Estimates, from a fitted model

# ML-estimated formation energy [eV/atom]; ML-estimated thermal conductivity [W/mK]; ML-estimated Debye temperature θ_D [kelvins]
Na2O3Zr: -2.9, 4.18, 530
LaGa3: -0.59, 22.4, 290
LiFeO: -1.5, 7.3, 470
CsPb0.22Sn0.78I3: -1.0, 0.319, 120
Cu2FeO4: -1.1, 4.18, 410
ordered Cs1.5Na1.5Sb: -0.53, 0.70, 140
LaInMn2O10: -1.8, 2.06, 310
NaTl3Mo2O8: -1.7, 0.98, 200
LiHf: 0.02, 24.9, 240
Co2HBr7: -0.53, 1.06, 130
Ni2CuS3: -0.43, 6.0, 320
CdSi2(TlO4)2: -2.0, 2.29, 330
YbGe: -0.8, 13.5, 240
BeP: -0.44, 16.6, 730
OI2: -0.15, 1.43, 130
Rb3P11: -0.32, 1.92, 190
Na3O: -1.0, 71, 290
Cs2PbI6: -1.1, 0.329, 96
B3Co: -0.19, 21.5, 900
Ta0.07Ti0.93V2: -0.05, 13.6, 300
Cd4MnO5 (P63mc): -1.5, 4.43, 320
Tl2Ge3S6: -0.44, 0.88, 180
KBrO2F2: -1.1, 0.84, 210